None of the values below was calculated or measured; each is a machine-learned estimate of what the named method would yield. Some random noise has been added.

Density functional theory with estimated HSE06 puts the pairing energy (isolated neutral defects minus neutral pair, positive if bound) for the first-neighbour pair formed by substitutional La and W on the Ge sublattice in Ge at 1.6 eV.
The table lists the estimated HSE06 defect-pair binding energy (all species neutral, positive for attraction) for the Zr-on-In substitution and an interstitial B atom in adjacent positions in the InGaAs2 lattice as 0.6 eV.
At the estimated r2SCAN level, the dopant segregation energy (best interface site relative to the semiconductor interior, negative if the interface is preferred) for substitutional S on the Si site at an interface site in the amorphous Ga0.9Al0.1O1.5/Si(001) stack (remark: an idealized interface; a learned potential made the glass) is about -1.3 eV.
Method: estimated r2SCAN; property: work of separation; structure: an overlayer of CuPd(110) on WO2(100) (tugarinovite structure) with 6.3 atoms of F per square nanometre at the buried interface (remark: not checked against measurements); value: 0.15 J/m².
For a system consisting of Ag(001)/rock salt-type HfC(001) with 0.23 ML of N between film and substrate (remark: not checked against measurements), the estimated r2SCAN relaxed interfacial work of separation is 1.0 J/m2.
The estimated HSE06 value of the binding energy (cost of moving the two defects far apart, all species neutral) for the Te_O substitutional defect as a nearest neighbour of Fe occupying one Ge site in quartz-type GeO2 is 1.5 eV.
